Surrogate-model predictions

formula, space group, system, functional, remark, result
diamond-cubic Ge, Fd-3m, complex of Cl at a Ge site and substitutional Sb on the Ge sublattice, surrogate HSE06, shallow levels aren't counted, energy of the +1/0 transition above the valence band top 0.46 eV
diamond cubic Si, Fd-3m, nearest-neighbor pair of interstitial chromium and arsenic at a silicon site, ML-predicted HSE06, shallow levels aren't counted, thermodynamic charge transition level (+2/+1) from the valence band 0.61 eV
beta-Si3N4, -, nearest-neighbour configuration of one Ag atom in place of a host Si atom and an empty Si lattice site, ML-estimated HSE06, shallow levels aren't counted, (-4/-5) level measured from the valence band maximum 3.69 eV
cubic BN, -, F on N's site next to Se on N's site, surrogate HSE06, shallow levels aren't counted, 0/-1 thermodynamic level (from VBM) 4.77 eV
β-Ga2O3, C2/m, Mg_Ga substitution next to substitutional W on the Ga sublattice, estimated HSE06, shallow levels aren't counted, position of the 0/-1 level above the VBM 3.98 eV
4H-SiC, -, Sn on the Si sublattice next to a single N atom replacing Si, estimated HSE06, shallow levels aren't counted, transition level above valence band (0/-1) 2.5 eV
HfO2, Pca21, zirconium in place of one hafnium atom beside potassium in place of one hafnium atom, estimated HSE06, shallow levels aren't counted, energy of the +1/0 transition above the valence band top 0.96 eV
α-quartz GeO2, P3121, Cl replacing an O atom next to a Mg atom occupying a Ge site, ML-estimated HSE06, shallow levels aren't counted, +1/0 level relative to the VBM 2.03 eV